Formula; Space group; Functional; ε″ (interband, 2 eV)
Sc3Se3S; C2/m; ML-r2SCAN+rVV10; 1.47
Ta2Au2C; P-3m1; ML-DFT (r2SCAN); 18.8